Estimates from a network trained on simulations for possibly hypothetical materials:

amorphous Si-doped TeO2 (17 cation % Si) was studied in ML-r2SCAN with HSE06's shift (remark: a learned potential made the glass; this method failed a lab check), where its predicted Tauc gap equals 3.63 eV.

NiIr (P4/nmm, no. 129) was studied in ML-HSE06, where its predicted band gap equals 0.00 eV.

Within ML-r²SCAN, ordered Ba0.5Ca0.5Si (Amm2, no. 38) is found to have a predicted band gap of 0.00 eV.

A tin-for-bismuth substitution in La3Au3Bi4 (I-43d, no. 220) (under the most favorable growth conditions for the defect) was studied in ML-r2SCAN+rVV10 with HSE06 band edges (remark: further charges may be stable), where its formation energy with Fermi level in mid gap equals 0.17 eV.

Within ML-r2SCAN with HSE06 band edges, a sulfur monovacancy in germanium(IV) sulfate (Ge(SO4)2) (C2/m, no. 12) (under the most favorable growth conditions for the defect) (remark: further charges may be stable) is found to have a formation energy with Fermi level in mid gap of 5.44 eV.

Within ML-r²SCAN, B22Te3S4 (P-3m1) is found to have an electronic permittivity of 6.51.

The (100) surface plane of CoWO3(SeO4) (Pmn2_1, no. 31) was studied in ML-r2SCAN+U, where its surface energy equals 0.47 J/m2.

Within ML-r²SCAN, amorphous hafnium lanthanum zirconium oxide (Hf0.47La0.39Zr0.14O1.805) (remark: a learned potential made the glass) is found to have a static dielectric constant of 22.3.

AuPrS4 (I-42d) was studied in ML-r²SCAN, where its hole mass equals 0.97 m_e.

Rb2MgWO2(AsO4)2 (P1) was studied in ML-HSE06, where its predicted band gap equals 4.74 eV.

sodium rhenate(VII) (NaReO4) (P-1, no. 2) was studied in ML-HSE06, where its predicted band gap equals 5.70 eV.

the interface of BiAl0.75Sc0.25O3 with NaNbO3, coherently strained to (001)-oriented Sr0.5Pb0.5TiO3 was studied in an ML model of a dielectric-dependent hybrid with spin–orbit coupling (remark: this method failed a lab check), where its hole barrier from the first layer into the second equals 0.70 eV.

The (121) surface plane of Pr3Ir4Ti4 (Immm, no. 71) was studied in ML-RPBE, where its adsorption energy of CO by RPBE equals -1.94 eV.

Within ML-r²SCAN, Ca4BeGe2N6 (Fddd) is found to have an electronic permittivity of 5.05.

Within ML-r²SCAN, Rh3Se8 (R-3, no. 148) is found to have a shear modulus of 55 GPa.

A neutral beryllium monovacancy in Be3Te2Se (Imm2, no. 44) (in the beryllium-rich limit) was studied in ML-r2SCAN+rVV10, where its defect formation energy equals 2.66 eV.

Within ML-r2SCAN+rVV10 with HSE06 band edges, a sulfur-for-fluorine substitution in stannic fluoride (SnF4) (I4/mmm, no. 139) (remark: further charges may be stable) is found to have a transition level above valence band (0/-1) of 4.62 eV.

Within ML-HSE06 with spin–orbit coupling, Si0.5625Ge0.4375/Si0.75Ge0.25 on Si(110) (remark: this method failed a lab check) is found to have an electron barrier from the first layer into the second of -0.04 eV.

Zr7B8N3 (R3m, no. 160) was studied in ML-r²SCAN, where its energy of formation equals -1.33 eV/atom.

Within ML-r²SCAN, amorphous Fe-Co-B (44 at.% Co and 8 at.% B, balance Fe) (remark: a learned potential made the glass) is found to have a density of 8.04 g/cm³.

Within ML-r2SCAN+rVV10 with HSE06 band edges, the Ni(111)/ScPO4(100) interface is found to have an electron barrier of 2.25 eV.

Re8BP3 (Pm-3m, no. 221) was studied in ML-r²SCAN, where its phonon-limited resistivity at 300 K equals 40.7 μΩ cm.

Within ML-r²SCAN, Al3Re on ZrO2 (remark: a learned potential made the glass; this method failed a lab check) is found to have an effective work function of 3.66 eV.

Within ML-r2SCAN+rVV10, ordered Cd0.5Zn0.5Sb2 (P4_1, no. 76) (temperature: 300) is found to have a mean lattice thermal conductivity with one isotope of each element at 300 K by the Boltzmann equation in r2SCAN of 3.9 W/(m K).